GaPdPtIn2 (P4/nmm) by ML-r²SCAN -> cohesive energy per atom 4.00 eV/atom